{"formula": "ordered Cd2Sn0.5Ge0.5Te2Se2", "sg": "#10", "xc": "ML-r²SCAN", "m_e*[001] [m0]": 0.180}
{"formula": "ordered MgSe0.75S0.25", "sg": "#66", "xc": "ML-r2SCAN+rVV10", "m_e*[001] [m0]": 0.30}
{"formula": "AgHg2VO4", "sg": "#55", "xc": "ML-r²SCAN", "m_e*[001] [m0]": 0.71}
{"formula": "Ba2Sr3P3H", "sg": "#12", "xc": "ML-r²SCAN", "m_e*[001] [m0]": 0.67}
{"formula": "SrVF4", "sg": "#63", "xc": "ML-r2SCAN+U", "m_e*[001] [m0]": 0.56}
{"formula": "Si14H11O4Rb", "sg": "C2/c", "xc": "ML-r2SCAN+rVV10", "m_e*[001] [m0]": 1.34}
{"formula": "SrAg2S2", "sg": "#141", "xc": "ML-r²SCAN", "m_e*[001] [m0]": 0.51}
{"formula": "Tb2O2Te", "sg": "#164", "xc": "ML-r²SCAN", "m_e*[001] [m0]": 0.94}
{"formula": "MgGaAlSe4", "sg": "I-4", "xc": "ML-r²SCAN", "m_e*[001] [m0]": 0.29}
{"formula": "CsLiTiO3", "sg": "#63", "xc": "ML-r²SCAN", "m_e*[001] [m0]": 0.87}
{"formula": "BaBiO(AsO4)", "sg": "#2", "xc": "ML-r²SCAN", "m_e*[001] [m0]": 0.74}
{"formula": "Bi2Ge3Se6", "sg": "#166", "xc": "ML-r2SCAN+rVV10", "m_e*[001] [m0]": 1.14}
{"formula": "GdAgO2", "sg": "P41212", "xc": "ML-r²SCAN", "m_e*[001] [m0]": 0.61}
{"formula": "Li18TeSe3Br4Cl12", "sg": "#119", "xc": "ML-r²SCAN", "m_e*[001] [m0]": 4.4}
{"formula": "Rb2Cr4O13", "sg": "#7", "xc": "ML-r²SCAN", "m_e*[001] [m0]": 13.6}
{"formula": "CaYGaO4", "sg": "#62", "xc": "ML-r²SCAN", "m_e*[001] [m0]": 0.47}
{"formula": "K2LiSb3O9", "sg": "#34", "xc": "ML-r²SCAN", "m_e*[001] [m0]": 0.37}
{"formula": "NaK2Gd(AsO4)2", "sg": "#164", "xc": "ML-r²SCAN", "m_e*[001] [m0]": 0.61}
{"formula": "Ra3H5At", "sg": "Cmcm", "xc": "ML-r²SCAN", "m_e*[001] [m0]": 0.57}
{"formula": "SrPtF6", "sg": "#148", "xc": "ML-r²SCAN", "m_e*[001] [m0]": 4.0}
{"formula": "MnAl31Bi16P16", "sg": "#5", "xc": "ML-r2SCAN+rVV10", "m_e*[001] [m0]": 1.06}
{"formula": "Si16O31", "sg": "#5", "xc": "ML-r2SCAN+rVV10", "m_e*[001] [m0]": 1.65}
{"formula": "FrBr2", "sg": "#139", "xc": "ML-r2SCAN+rVV10", "m_e*[001] [m0]": 0.39}
{"formula": "Sm2P2Pd2SO9", "sg": "#2", "xc": "ML-r²SCAN", "m_e*[001] [m0]": 1.99}
{"formula": "GeOSe", "sg": "I212121", "xc": "ML-r²SCAN", "m_e*[001] [m0]": 0.40}
{"formula": "CsPdIO6", "sg": "P312", "xc": "ML-r²SCAN", "m_e*[001] [m0]": 9.3}
{"formula": "Ba3Si2As4", "sg": "#15", "xc": "ML-r2SCAN+rVV10", "m_e*[001] [m0]": 0.51}
{"formula": "CsRb2Mg3Bi3Br18", "sg": "#2", "xc": "ML-r2SCAN+rVV10", "m_e*[001] [m0]": 2.11}
{"formula": "RbMnCl3", "sg": "#62", "xc": "ML-r2SCAN+rVV10", "m_e*[001] [m0]": 6.7}
{"formula": "Sr4CaTe5", "sg": "I4/mmm", "xc": "ML-r2SCAN+rVV10", "m_e*[001] [m0]": 0.52}
{"formula": "HgInThSeS2", "sg": "#63", "xc": "ML-r²SCAN", "m_e*[001] [m0]": 1.13}
{"formula": "Rh3TaTe2S2", "sg": "#35", "xc": "ML-r²SCAN", "m_e*[001] [m0]": 1.24}